Estimates, from a fitted model

Table. ML-estimated Vickers hardness H_V [gigapascals].
HfNbTa0.8N0.2TiZrC5: 29.0
Te5Ag7: 0.64
Ta3Rh: 9.2
AuCuMgCo: 2.97
Cr0.31Ru0.69: 4.62
SnTi: 4.84
Sr0.97Ba0.03B6: 29.2
Fe2TaNi4: 5.6